Estimated by a model fitted to DFT

cubic Y2O3, complex of fluorine substituting for oxygen and tantalum in place of one yttrium atom by estimated HSE06 -> binding energy of the neutral pair 0.48 eV
wurtzite GaN, complex of Cl replacing a N atom and F substituting for N by ML-HSE06 -> energy released by the reaction Cl_N(0) + F_N(0) → Cl_N–F_N(0) 0.82 eV
4H-SiC, Au substituting for Si adjacent to the V_Si defect by ML-predicted HSE06 -> binding energy evaluated at the conduction band's bottom -1.58 eV
zinc-blende GaSb (space group F-43m), nearest-neighbour pair of interstitial N and interstitial Be by ML-estimated HSE06 -> Fermi-level-dependent binding energy at the valence band's top 1.03 eV
rock-salt MgO, single Be interstitial adjacent to an interstitial Na atom by surrogate HSE06 -> binding energy when E_F lies at the valence band's top -0.69 eV
rutile SnO2 (space group P42/mnm), Cr interstitial adjacent to substitutional S on the O site by ML-predicted HSE06 -> binding energy associated with S_O(+4) + Cr_i(+3) → S_O–Cr_i(+7) -2.39 eV
zinc-blende SiGe (space group F-43m), boron replacing a silicon atom next to a potassium interstitial, an ordered alloy by ML-HSE06 -> binding energy (positive if they attract) (Fermi level at the valence band's top) 0.36 eV
fluorite CaF2, one Mn atom in an interstitial position paired with Na at a site normally held by Ca at nearest-neighbour distance by estimated HSE06 -> binding energy of the pair in charge state +2 1.97 eV
CuAu-I ordered InGaAs2 (space group P-4m2), extra, interstitial hydrogen atom beside strontium at an indium site, an ordered alloy by estimated HSE06 -> binding energy (Fermi level at the conduction band's bottom) 0.6 eV
rutile TiO2, Ni on Ti's site next to P on Ti's site by ML-predicted HSE06 -> binding energy (positive if they attract) (Fermi level at mid-gap) 0.3 eV
monoclinic ZrO2 (space group P21/c), C replacing a Zr atom paired with an extra, interstitial F atom by ML-HSE06 -> complex binding energy, C_Zr(+2) + F_i(+1) → C_Zr–F_i(+3) 1.06 eV
zinc-blende InP (space group F-43m), interstitial F next to interstitial vanadium (V, which isn't a vacancy) by ML-predicted HSE06 -> binding energy (positive if they attract) (F_i(-1) + vanadium_i(+2) → F_i–vanadium_i(+1)) 0.98 eV